A machine-learned model estimated all of the following values to approximate the stated functional; they are not calculations or measurements. Some random noise has been added.

Q: What is the estimated HSE06 binding energy (cost of moving the two defects far apart, all species neutral) for interstitial Na and one Zn atom in an interstitial position on neighbouring sites in rutile TiO2? A: 0.6 eV.
This section concerns interstitial Fe adjacent to the Al_Si substitutional defect in SiGe, ordered as zinc blende (the real alloy is random), whose pair dissociation energy (energy needed to split the neutral pair into isolated neutral defects) in estimated HSE06 is about 1.56 eV.
Note that the estimated r2SCAN segregation energy per dopant atom for a single vanadium interstitial at the interface of Ag on Ge(001) (remark: an idealized interface) is -1.7 eV.
The estimated r2SCAN data give the film-substrate work of separation (including relaxation, with the impurity remaining on the surface where it is more stable) for the Ag(111)/Mo5Si3(101) (W5Si3 structure) junction incorporating N at 11.5 atoms per nm² (remark: not checked against measurements) as 1.0 J/m2.
In this work, the complex binding energy (sum of the two neutral formation energies minus that of the neutral pair) for a single Sc interstitial as a nearest neighbour of the Cl-on-O substitution in fluorite CeO2 at the estimated HSE06 level is about 0.34 eV.
Density functional theory with estimated r2SCAN puts the dopant segregation energy for the Zn-on-Si substitution at the plane of contact between Ga (α-gallium) and Si(001) (remark: an idealized interface) at -1.0 eV.
The entry for the Ga(010)/Ta-ended TaN(10-11) (tungsten carbide structure) boundary decorated with Cl impurities at 5.2e14 cm⁻² (remark: this method has passed no lab check, and failed one on pairs that react) records the estimated r2SCAN+rVV10 work of separation as about 0.9 J/m2.
